Estimated by a model fitted to DFT

Calculations on cubic YNi2 (111) on a cubic SrSe (100) substrate with ML-estimated r2SCAN+rVV10 (remark: this method failed a lab check: work of separation) yield an interface separation energy of 1.21 J/m².
Calculations on cubic LaSb (100) on a rhombohedral LaAlO3 (01-12) substrate with ML-estimated r2SCAN+rVV10 (remark: this method failed a lab check: work of separation) yield an interface separation energy of 0.96 J/m².
With ML-estimated r2SCAN+rVV10, we obtain for Pb (111)/ZnWO4 (010) (wolframite type) (remark: this method failed a lab check: a work of adhesion's change between two substrates) a work of interfacial separation per unit area of 0.47 J/m².
With ML-estimated r2SCAN+rVV10, we obtain for C2/m NbSb2(10-1) on Pm-3n Nb3Ge(111) an interface separation energy of 2.36 J/m².
With ML-estimated r2SCAN+rVV10, we obtain for hexagonal Mo2GaC (0001) on a hexagonal CdSe (10-10) substrate (remark: this method failed a lab check: work of separation) an interface separation energy of 2.19 J/m².
Calculations on cubic RhSi (110) on an orthorhombic Sc2S3 (001) substrate with ML-estimated r2SCAN+rVV10 (remark: this method failed a lab check: work of separation) yield an interface separation energy of 0.93 J/m².
Calculations on tetragonal Cu2ZnSnS4 (100) on an orthorhombic V2MoO8 (010) substrate with ML-estimated r2SCAN+rVV10 yield an interface separation energy of 0.49 J/m².
Calculations on cubic NiAl (110) on a monoclinic As2Te3 (001) substrate with ML-estimated r2SCAN+rVV10 (remark: this method failed a lab check: work of separation) yield an interface separation energy of 1.29 J/m².
With ML-estimated r2SCAN+rVV10, we obtain for P63/mmc PtSb(10-11) on I4/mmm WSi2(110) an interface separation energy of 2.78 J/m².
With ML-estimated r2SCAN+rVV10, we obtain for hexagonal YSF (0001) on a trigonal CaZn2As2 (0001) substrate an interface separation energy of 0.78 J/m².
With ML-estimated r2SCAN+rVV10, we obtain for P63/mmc Ti2AlN(0001) on P-3m1 ZrSe2(0001) (remark: this method failed a lab check: work of separation) an interface separation energy of 2.25 J/m².
With ML-estimated r2SCAN+rVV10, we obtain for cubic Ta3Al2C (100) on a cubic Cs2SnCl6 (100) substrate (remark: this method failed a lab check: work of separation) an interface separation energy of 0.66 J/m².
Calculations on hexagonal Cd (0001) on a tetragonal AgLaOS (001) substrate with ML-estimated r2SCAN+rVV10 (remark: this method failed a lab check: work of separation) yield an interface separation energy of 1.39 J/m².
With ML-estimated r2SCAN+rVV10, we obtain for orthorhombic ScAlN2 (110) [wurtzite (10-10)] on a tetragonal CoF2 (110) substrate an interface separation energy of 1.74 J/m².
With ML-estimated r2SCAN+rVV10, we obtain for hexagonal CaAgP (10-10) on a tetragonal YVO4 (100) substrate an interface separation energy of 0.81 J/m².
With ML-estimated r2SCAN+rVV10, we obtain for cubic RhSi (110) on a hexagonal Co (0001) substrate an interface separation energy of 3.71 J/m².
Calculations on cubic NbC (100) on a SiO2 (110) [I-42d] substrate with ML-estimated r2SCAN+rVV10 (remark: this method failed a lab check: work of separation) yield an interface separation energy of 1.3 J/m².
With ML-estimated r2SCAN+rVV10, we obtain for TiSi2 (001) [Cmcm] on a tetragonal MoO2 (001) substrate an interface separation energy of 2.16 J/m².
With ML-estimated r2SCAN+rVV10, we obtain for orthorhombic PbZrO3 (100) on a cubic CsPbCl3 (110) substrate an interface separation energy of 0.39 J/m².
Calculations on rhombohedral NiS (10-11) on a cubic NbIr3 (110) substrate with ML-estimated r2SCAN+rVV10 yield an interface separation energy of 3.02 J/m².
Calculations on Al (001)/PdSi (111) (MnP type) with ML-estimated r2SCAN+rVV10 (remark: this method has passed no lab check, and failed one on pairs that react) yield a work of interfacial separation per unit area of 2.37 J/m².
Calculations on Fd-3m LaMg2(100) on Pm-3m FeCo(110) with ML-estimated r2SCAN+rVV10 yield an interface separation energy of 2.77 J/m².
Calculations on cubic AgCl (100) on a monoclinic AlNbO4 (001) substrate with ML-estimated r2SCAN+rVV10 yield an interface separation energy of 0.54 J/m².
With ML-estimated r2SCAN+rVV10, we obtain for Ru (0001)/Mo2C (110) (ζ-Fe2N type) (remark: this method has passed no lab check, and failed one on pairs that react) a work of interfacial separation per unit area of 4.56 J/m².